Machine-learning estimates, not calculations

AgAlTe2 (101)/Li2AgSb (110) interface / ML-r2SCAN+rVV10 / separation work 0.64 J/m²
ErMg (100)/TaSi2 (10-11) interface / ML-r2SCAN+rVV10 / separation work 3.32 J/m²
Cmcm CaSO4(010) on Pnnm OsSb2(101) / ML-r2SCAN+rVV10 / separation work 0.36 J/m²
Li (110)/Bi2Ir2O7 (110) interface / ML-r2SCAN+rVV10 / separation work 2.96 J/m²
BaMoO3 (100)/ZnCl2 (010) interface / ML-r2SCAN+rVV10 (remark: this method failed a lab check: work of separation) / separation work 0.94 J/m²
InGaAs2 (001) [zincblende (100)]/SrCuAs (10-10) interface / ML-r2SCAN+rVV10 / separation work 1.24 J/m²
Cu3VS4 (110)/cubic ZnS (110) interface / ML-r2SCAN+rVV10 / separation work 0.86 J/m²
LaRu2 (110)/La2Zr2O7 (110) interface / ML-r2SCAN+rVV10 (remark: this method failed a lab check: work of separation) / separation work 1.32 J/m²